Estimates for ideal, clean interfaces

compound	theory	remark	work of separation [J/m²]
tetragonal HfO2 (100) on a monoclinic BiVO4 (010) substrate	surrogate r2SCAN+rVV10	-	1.05
cubic K2Pt (111) on a rhombohedral TlSbTe2 (0001) substrate	surrogate r2SCAN+rVV10	-	0.57
Sn (100) deposited on PtCoO2 (01−12) (delafossite structure)	surrogate r2SCAN+rVV10	this method has passed no lab check, and failed one on pairs that react	1.49
tetragonal CoSn2 (100) on an orthorhombic ScGe2 (010) substrate	surrogate r2SCAN+rVV10	-	1.74
CsCl-type ThTe (110) on a rhombohedral Y2C (10-14) substrate	surrogate r2SCAN+rVV10	-	1.64
rhombohedral SrCN2 (01-12) on an orthorhombic InOF (100) substrate	surrogate r2SCAN+rVV10	-	1.45
hexagonal K3As (0001) on a cubic CdF2 (111) substrate	surrogate r2SCAN+rVV10	-	0.72
hexagonal WC (10-10) on a rock-salt TbN (100) substrate	surrogate r2SCAN+rVV10	this method failed a lab check: work of separation	2.03
orthorhombic NbB (010) on a cubic CdTe (110) substrate	surrogate r2SCAN+rVV10	this method failed a lab check: work of separation	2.14
Pt(111) on YAlO3(100) (orthorhombic perovskite structure)	surrogate r2SCAN+rVV10	this method failed a lab check: a work of adhesion's change between two substrates	1.41
Pb (001) deposited on LaGaO3 (120) (orthorhombic perovskite structure)	surrogate r2SCAN+rVV10	this method failed a lab check: a work of adhesion's change between two substrates	0.53
hexagonal LiO (0001) on a rhombohedral MgPSe3 (0001) substrate	surrogate r2SCAN+rVV10	-	0.34